Surrogate-model predictions

We ran ML-predicted r2SCAN on the -2 state of C-site As with an adjacent C vacancy in SiC [F-43m] (3C) and found that its long-range migration barrier is 4.05 eV.